Machine-learning estimates, not calculations

Within estimated HSE06, the Ca–Zr complex (Ca(Mo)–Zr(Mo)) in molybdenite (molybdenum disulphide) in P63/mmc is found to have an association energy (positive if bound) for Ca(Mo)[1−] + Zr(Mo)[2−] ⇌ (Ca(Mo)–Zr(Mo))[3−] of -0.43 eV.

The Ga–Na complex (Ga(N)–Na(Si)) in β-silicon nitride was studied in surrogate HSE06, where its association energy (positive if bound) for Fermi energy at the conduction band edge equals -2.04 eV.

The Be–Sr complex (Be(Al)–Sr(Al)) in α-aluminum oxide was studied in ML-estimated HSE06, where its association energy (positive if bound) for Be(Al)[1+] + Sr(Al)[0] ⇌ (Be(Al)–Sr(Al))[1+] equals 1.67 eV.

Within estimated HSE06, the C–Na complex (C(i)–Na(i)) in wurtzite aluminum nitride is found to have an association energy (positive if bound) for neutral defects of 3.28 eV.

Within surrogate HSE06, the Re–Co complex (Re(Ti)–Co(i)) in anatase (titania) is found to have an association energy (positive if bound) for Re(Ti)[3+] + Co(i)[2+] ⇌ (Re(Ti)–Co(i))[5+] of -0.72 eV.

The As–O complex (As(Ga)–O(i)) in beta-gallium(III) oxide was studied in estimated HSE06, where its association energy (positive if bound) for neutral defects equals 1.72 eV.

Cl on N's site next to S on N's site in wurtzite GaN in P63mc was studied in surrogate HSE06, where its association energy (positive if bound) for Cl(N)[2+] + S(N)[1+] ⇌ (Cl(N)–S(N))[3+] equals -0.86 eV.

The P–Si complex (P(O)–Si(Zr)) in monoclinic zirconium dioxide in P21/c was studied in estimated HSE06, where its association energy (positive if bound) for neutral defects equals 1.66 eV.